Neural-network predictions for possibly hypothetical materials

Calculations on monoclinic Ba2SiSe2O2 (P21/m, #11) with ML-r²SCAN+rVV10 (remark: without LO-TO splitting) yield a maximum zone-center phonon frequency (no LO-TO splitting) of 892 cm-1.
Calculations on tetragonal Zr4AlBeK4O12Cl (I-4, #82) with ML-r2SCAN (remark: without LO-TO splitting) yield a maximum zone-center phonon frequency (no LO-TO splitting) of 895 cm-1.
Calculations on orthorhombic Ga7CuBa2 (Pmmm, #47) with ML-r2SCAN (remark: without LO-TO splitting) yield a maximum zone-center phonon frequency (no LO-TO splitting) of 221 cm-1.
Calculations on monoclinic Be3LiNaO4 (C2/m, #12) with ML-r2SCAN (remark: without LO-TO splitting) yield a maximum zone-center phonon frequency (no LO-TO splitting) of 1024 cm-1.
Calculations on orthorhombic thallous tungstate (Pnma, #62) with ML-r²SCAN+U (remark: without LO-TO splitting) yield a maximum zone-center phonon frequency (no LO-TO splitting) of 937 cm-1.
With ML-r²SCAN+U, we obtain for orthorhombic dimagnesium silicate (Pnma, #62) (remark: without LO-TO splitting) a maximum zone-center phonon frequency (no LO-TO splitting) of 988 cm-1.
With ML-r2SCAN, we obtain for ScMoN2 (P-1) (remark: without LO-TO splitting) a maximum zone-center phonon frequency (no LO-TO splitting) of 645 cm-1.
Calculations on hexagonal W3AlN6 (P63/mcm, #193) with ML-r2SCAN (remark: without LO-TO splitting) yield a maximum zone-center phonon frequency (no LO-TO splitting) of 795 cm-1.
Calculations on orthorhombic LaBSe3 (Pna21, #33) with ML-HSEsol (remark: without LO-TO splitting) yield a maximum zone-center phonon frequency (no LO-TO splitting) of 780 cm-1.
With ML-r²SCAN+rVV10, we obtain for tetragonal ordered CdSe0.25S0.75 (P-4m2, #115) (remark: without LO-TO splitting) a maximum zone-center phonon frequency (no LO-TO splitting) of 284 cm-1.
With ML-r²SCAN+rVV10, we obtain for Ba2TiS3 (Pnma) (remark: without LO-TO splitting) a maximum zone-center phonon frequency (no LO-TO splitting) of 359 cm-1.
Calculations on NaGaBr4 (Pnma) with ML-r²SCAN+rVV10 (remark: without LO-TO splitting) yield a maximum zone-center phonon frequency (no LO-TO splitting) of 292 cm-1.
With ML-HSEsol, we obtain for rhombohedral Ag3S4Cl (R3m, #160) (remark: without LO-TO splitting) a maximum zone-center phonon frequency (no LO-TO splitting) of 497 cm-1.
With ML-r²SCAN+rVV10, we obtain for triclinic Rb2Cs4SI4 (P-1, #2) (remark: without LO-TO splitting) a maximum zone-center phonon frequency (no LO-TO splitting) of 166 cm-1.
With ML-HSE06, we obtain for triclinic Pt2AlSmK2O6 (P-1, #2) (remark: without LO-TO splitting) a maximum zone-center phonon frequency (no LO-TO splitting) of 828 cm-1.
With ML-r2SCAN, we obtain for orthorhombic lithium permanganate (Cmcm, #63) (remark: without LO-TO splitting) a maximum zone-center phonon frequency (no LO-TO splitting) of 1034 cm-1.
With ML-r²SCANh, we obtain for cubic PdSb12O20 (I23, #197) (remark: without LO-TO splitting) a maximum zone-center phonon frequency (no LO-TO splitting) of 727 cm-1.
Calculations on trigonal AlBeAsTe (P3m1, #156) with ML-r²SCAN+rVV10 (remark: without LO-TO splitting) yield a maximum zone-center phonon frequency (no LO-TO splitting) of 507 cm-1.
With ML-r2SCAN, we obtain for LaPt2N6 (P-31m) (remark: without LO-TO splitting) a maximum zone-center phonon frequency (no LO-TO splitting) of 1577 cm-1.
With ML-r2SCAN, we obtain for orthorhombic TaTi3KO9 (Ibam, #72) (remark: without LO-TO splitting) a maximum zone-center phonon frequency (no LO-TO splitting) of 934 cm-1.
With ML-r2SCAN, we obtain for KScTe2 (R-3m) (remark: without LO-TO splitting) a maximum zone-center phonon frequency (no LO-TO splitting) of 232 cm-1.
Calculations on Mg2Lu2Se2S3 (P-3m1) with ML-r²SCAN+rVV10 (remark: without LO-TO splitting) yield a maximum zone-center phonon frequency (no LO-TO splitting) of 362 cm-1.
With ML-r²SCAN+U+rVV10, we obtain for cubic C3Li3ZnNaO6 (P213, #198) (remark: without LO-TO splitting) a maximum zone-center phonon frequency (no LO-TO splitting) of 1680 cm-1.
With ML-r2SCAN, we obtain for monoclinic strontium metavanadate (C2/m, #12) (remark: without LO-TO splitting) a maximum zone-center phonon frequency (no LO-TO splitting) of 968 cm-1.